Values estimated by a neural network for possibly hypothetical materials:

Formula; Symmetry; Case; Functional; Remark; Result
CoPdF5; C2/c; -; ML-r²SCAN; -; effective mass of a hole (m*h) 2.48 m0
LiZnCrF6; P-31c; -; ML-r²SCAN+U; -; E_form -2.95 eV per atom
tantalum(111) contact on magnesium titanate (10-14); -; -; ML-r²SCAN+rVV10 with HSE06 band edges; this method failed a lab check; electron Schottky barrier 0.69 eV
Pt3Pb on Ga2AsP(110); -; -; ML-r²SCAN; -; interfacial energy γ -0.38 J/m²
cobalt-titanium-boron glass (78 at.% Co, 12 at.% Ti and 10 at.% B); -; -; ML-r²SCAN; a learned potential made the glass; per-atom formation energy -0.01 eV per atom
Cd2Os2O7; P-1; -; ML-HSE06; -; estimated energy band gap 1.51 eV
SnP2O7; P212121; -; ML-r²SCAN; without LO-TO splitting; highest optical phonon frequency at Γ 1274 cm-1
Mg-Ge-O glass (cation ratio Mg:Ge = 72:28); -; -; ML-r²SCAN; a learned potential made the glass; static dielectric constant 10.0
B6O3N4; P-62m; -; ML-r²SCAN; -; E_form -1.84 eV per atom
RbLi2As; Pmmn; -; ML-r²SCAN; -; average electron effective mass 0.224 m0
Y3BiS6; Ia-3; -; ML-HSE06; -; estimated energy band gap 2.60 eV
C14H18N4O4; Cm; -; ML-r²SCAN+rVV10; -; estimated energy band gap 3.01 eV
TlRa2TaO6; I4/m; -; ML-r²SCAN; -; E_form -2.63 eV per atom
Ir; Fm-3m; dilute Si solute; ML-r²SCAN; -; impurity solution energy relative to its pure element -0.43 eV
amorphous SiO2/HfO2 gate stack with 75% Al–25% Sr oxide dipole layer; -; -; ML-r²SCAN; "a learned potential made the glass; this method failed a lab check; the HfO2 is largely crystalline"; threshold voltage shift -0.286 V
a-HfO2–NbTa interface; -; -; ML-r²SCAN; a learned potential made the glass; unrelaxed work of separation 3.24 J/m²